Neural-network predictions for real and hypothetical materials (not first-principles results).

When substitutional vanadium on the lanthanum site in LaYAg$_{2}$Se$_{4}$ in Cmm2, #35 is calculated with ML-DD-RSH-CAM (remark: further charges may be stable), the (+/0) charge transition level above the VBM is 0.0 eV. We ran ML-HSE06 on Br on Se's site in CaSe in Fm-3m (remark: further charges may be stable) and found that its (+/0) charge transition level above the VBM is 3.0 eV. We ran ML-HSE06 on Si on Al's site in AgZn2AlO4 in I-42m (remark: further charges may be stable) and found that its (+/0) charge transition level above the VBM is 2.1 eV. We ran ML-HSE06 on Br$_{S}$ in CuNbS$_{3}$ in Pnma, #62 (remark: further charges may be stable) and found that its (+/0) charge transition level above the VBM is 0.8 eV. We ran ML-r2SCAN with HSE06 band edges on O$_{P}$ in MgSiAsP in Cc, #9 (remark: further charges may be stable) and found that its (+/0) charge transition level above the VBM is 1.0 eV. We ran ML-r2SCAN with HSE06 band edges on Al$_{Mg}$ in magnesium germanium nitride in Pna2$_{1}$, #33 (remark: further charges may be stable) and found that its (+/0) charge transition level above the VBM is 4.1 eV. When Al$_{Zn}$ in Ag$_{2}$ZnSnTe$_{4}$ in I$\bar{4}$, #82 is calculated with ML-HSE06 (remark: further charges may be stable), the (+/0) charge transition level above the VBM is 0.9 eV. When V$_{W}$ in BaW$_{4}$O$_{8}$(PO$_{4}$)$_{2}$ in P2$_{1}$2$_{1}$2$_{1}$, #19 is calculated with ML-HSE06 (remark: further charges may be stable), the (+/0) charge transition level above the VBM is 0.5 eV. When F$_{Ta}$ in Ag$_{3}$TaF$_{8}$ in C222, #21 is calculated with ML-r2SCAN with HSE06 band edges (remark: further charges may be stable), the (+/0) charge transition level above the VBM is 0.4 eV. When interstitial O in C16H12O in P-1 is calculated with ML-HSE06 (remark: further charges may be stable), the (+/0) charge transition level above the VBM is 0.2 eV. We ran ML-HSE06 on O$_{Sb}$ in half-Heusler YNiSb (remark: further charges may be stable) and found that its (+/0) charge transition level above the VBM is 0.1 eV. When N on O's site in Mg2V2O7 in P21/c is calculated with ML-HSE06 (remark: further charges may be stable), the (+/0) charge transition level above the VBM is 1.8 eV.